At the ML model of a calculation of effective masses (r2SCAN on HSE06's structure, without spin-orbit coupling) level, BeGe2N4Zn [Pmn21] shows an avg. m_h* of 1.2 m_e.